Rough figures, taken from calculations and perturbed at random.

In the case of Ti_i migration in InP (q=+2, unpaired electrons: 2), the migration barrier (in all three dimensions) from approximate HSE06 is 1.35 eV.
Applied to H as an interstitial at the interface of In0.5Ga0.5P on GaAs(001) (1.56×10¹⁴ per cm²), approximate HSE06 gives the energy relative to the main interface site (as an interstitial, in the interface) as 0.02 eV.
System: Al in a void of the film (site 2, with 1 Mo and 5 Si as neighbours) at a contact of amorphous Mo0.33Si0.67 on Si, sample 3; functional: approximate HSE06+SOC; shift of the electron barrier: -0.04 eV.
The entry for ZrSiS/1L-MoS2 (remark: this method failed a lab check: a barrier's change between two contacts, against spectra) records the approximate r2SCAN+rVV10 with HSE06 band edges electron barrier as 0.87 eV.
The approximate r2SCAN+rVV10 with HSE06 band edges functional places the hole barrier for LaBO3 (011) with a Sn (100) overlayer (remark: this method failed a lab check: a barrier's change between two metals on one substrate) at about 2.62 eV.
Here the metastable transition level above valence band (+2/+1) for the V_N-B_Ga complex in GaN is given by approximate r2SCAN as about 0.81 eV.
Using approximate PBE0, we find that the transition level above valence band (0/-2) for the Si_Hf-Si_Hf complex in ferroelectric orthorhombic HfO2 is 5.05 eV.
What does approximate r2SCAN+rVV10 with HSE06 band edges give for the hole barrier from the lower sheet into the upper of a PtTeS/CdPSe3 heterobilayer (remark: this method failed a lab check: barrier for holes)? about 0.8 eV.
Turning to interstitial Sb in the amorphous film of an a-Ti0.62(Si,Ge)0.38/Si0.5Ge0.5 contact (site 3, 4 Ti, 1 Ge and 3 Si neighbors, sample 4), the approximate r2SCAN (VASP, relaxed) shift of the electron barrier amounts to 0.17 eV.
Note on the Ge_In-C_O complex in bixbyite In2O3: binding energy (positive if they attract) (Fermi level at the conduction band's bottom) with approximate HSE06 is about 0.9 eV.
For B_i migration in AlN (q=+3), approximate r2SCAN gives the upper bound on the migration barrier (in all three dimensions) as 2.2 eV.
For a system consisting of the Cu–vacancy pair moving on the Zn sublattice in ZnTe (q=-3) (remark: The guest and the vacancy have formal charges of one sign, so they may repel, and be kept together only by the definition), the approximate HSE06 migration barrier (in all three dimensions) is 1.0 eV.
The predicted binding energy (positive if they attract) (between neutral defects) for the H_i-Te_Si complex in Si, using approximate HSE06, is 2.35 eV.
The transition level above valence band (+1/0) that approximate HSE06 assigns to the P_Si-Al_Si complex in HfSiO4 (No. 141) is 0.36 eV.
The metastable transition level above valence band (0/-1) obtained with approximate PBE0 for a vacancy of Zr next to interstitial H in ZrSiO4 (I41/amd) (remark: the host may rearrange around v_Zr–H_i(0)) is 1.79 eV.
